Approximate values from a learned model (not calculations):

According to ML-r2SCAN, trigonal YAgZnF6 (P-31c) (remark: without LO-TO splitting) has a top zone-centre optical mode of 484 cm-1.
At the ML-r2SCAN level, Mg6CoS8 (Fm-3m) (remark: without LO-TO splitting) shows a top zone-centre optical mode of 350 cm-1.
According to ML-r2SCAN+U, triclinic K5NaNi5(P2O7)4 (P1) (remark: without LO-TO splitting) has a top zone-centre optical mode of 1239 cm-1.
At the ML-r2SCAN+rVV10 level, rhombohedral MgZnSSe (R3m) (remark: without LO-TO splitting) shows a top zone-centre optical mode of 343 cm-1.
According to ML-r2SCAN, hexagonal La3ZnAlO7 (P63) (remark: without LO-TO splitting) has a top zone-centre optical mode of 784 cm-1.
At the ML-r2SCAN+U level, NaLa4NiO8 (Cmmm) (remark: without LO-TO splitting) shows a top zone-centre optical mode of 697 cm-1.
At the ML-r2SCAN level, monoclinic Hf14Si3As14S7N4 (P21/c) (remark: without LO-TO splitting) shows a top zone-centre optical mode of 690 cm-1.
At the ML-r2SCAN level, monoclinic Ca2V3BrO10 (P21) (remark: without LO-TO splitting) shows a top zone-centre optical mode of 994 cm-1.
At the ML-r2SCAN level, trigonal CsTlCeF6 (P312) (remark: without LO-TO splitting) shows a top zone-centre optical mode of 458 cm-1.
According to ML-r2SCAN+rVV10, trigonal ZnRhSiAs3 (P-31m) (remark: without LO-TO splitting) has a top zone-centre optical mode of 410 cm-1.
According to ML-r2SCAN+U, Ca25Mn3Zn2Te30 (C2/m) (remark: without LO-TO splitting) has a top zone-centre optical mode of 212 cm-1.
According to ML-r2SCAN, monoclinic Ga7Al3 (C2/m) (remark: without LO-TO splitting) has a top zone-centre optical mode of 263 cm-1.
According to ML-r2SCAN+rVV10, monoclinic AlMn4N2H4Br3 (C2/c) (remark: without LO-TO splitting) has a top zone-centre optical mode of 2637 cm-1.
At the ML-r2SCAN+rVV10 level, monoclinic InGaTe3 (Cm) (remark: without LO-TO splitting) shows a top zone-centre optical mode of 226 cm-1.
At the ML-r2SCANh level, orthorhombic CdGa2SiS6 (P2221) (remark: without LO-TO splitting) shows a top zone-centre optical mode of 538 cm-1.
According to ML-r2SCAN, trigonal HfTi2C3 (P-3m1) (remark: without LO-TO splitting) has a top zone-centre optical mode of 713 cm-1.
At the ML-r2SCAN+rVV10 level, tetragonal CdBeTe2 (P-4m2) (remark: without LO-TO splitting) shows a top zone-centre optical mode of 447 cm-1.
According to ML-r2SCAN+rVV10, Cd2Sn2Sb3P (C2) (remark: without LO-TO splitting) has a top zone-centre optical mode of 311 cm-1.
According to ML-r2SCAN, tetragonal Cu4HgMgGe2S8 (P-42m) (remark: without LO-TO splitting) has a top zone-centre optical mode of 396 cm-1.
According to ML-r2SCAN, rhombohedral La5Rh3Se2 (R-3m) (remark: without LO-TO splitting) has a top zone-centre optical mode of 164 cm-1.
At the ML-r2SCAN+U level, monoclinic Nd2NiPtO6 (P21/c) (remark: without LO-TO splitting) shows a top zone-centre optical mode of 638 cm-1.
At the ML-r2SCAN+rVV10 level, monoclinic Y3ZrBi3Te6N2 (Cm) (remark: without LO-TO splitting) shows a top zone-centre optical mode of 631 cm-1.
At the ML-r2SCAN level, monoclinic NaCa5Y3S10 (P21) (remark: without LO-TO splitting) shows a top zone-centre optical mode of 322 cm-1.
At the ML-HSEsol level, Ca2MgBi2 (Cmc21) (remark: without LO-TO splitting) shows a top zone-centre optical mode of 264 cm-1.